Fm-3m Au(111) deposited on F-43m AlAs(110) | ML-r2SCAN+rVV10 with HSE06 band edges (remark: this method failed a lab check) | electron barrier: 1.0 eV
Mo1 O6 Sr2 V1 in C2/m | ML-r2SCAN+U+rVV10 | estimated band gap: 0.5 eV
Be1 Hg1 O10 P2 Tl2 in P2/c | ML-r2SCAN meta-GGA | mean electron effective mass: 0.5 electron masses
La3AsO3 in C2/m, (10-2) surface, from the bulk band edges | ML-HSE06 hybrid DFT | ionization potential: 3.3 eV
NbRh3 on AlGaN2(000-1) | ML-r2SCAN with HSE06 band edges (remark: this method failed a lab check) | electron barrier: 1.8 eV
Hf2Hg2N in P-3m1 | ML-r2SCAN meta-GGA | mean linear thermal expansion at 300 K: 11 ppm/K
film of amorphous InN on MoS2 monolayer | ML-r2SCAN with hybrid band edges (remark: a learned potential made the glass; this method failed a lab check) | electron barrier: -0.5 eV
ordered Sn0.25Ge0.75Se2 in P-1 | ML-r2SCAN meta-GGA | shear modulus: 9 GPa
R-3m Ti5Al2C3(0001) deposited on Pnma SrTa2O6(001) | ML-r2SCAN+rVV10 with HSE06 band edges (remark: this method failed a lab check) | electron barrier: 0.4 eV
F-43m InP(110) on top of R-3m LaCuO2(11-20) | ML-r2SCAN+rVV10 with HSE06 band edges | valence offset (film less substrate): 1.1 eV
amorphous 42.8ZnO·36.4TiO2·13.9BaO·7Ta2O5 | ML-r2SCAN+rVV10 (remark: a learned potential made the glass) | formation energy: -2.7 eV/atom
W1 Zr3 in I-42m, (110) face | ML-r2SCAN meta-GGA | work function: 3.5 eV
Pd2 Sc1 in Fddd | ML-r2SCAN meta-GGA | resistivity at 300 K: 14 μΩ cm
amorphous Si0.6Sc0.4O1.1N0.47 on GaN | ML-r2SCAN with hybrid band edges (remark: a learned potential made the glass; this method failed a lab check) | electron barrier: 2.5 eV
Cs1 F2 in I4_1/a, (112) face, from the bulk band edges | ML-HSE06 hybrid DFT | ionization potential: 8.5 eV
Ge2S4BrF3 in Cm | ML-r2SCAN meta-GGA | hole mass: 1.9 m_e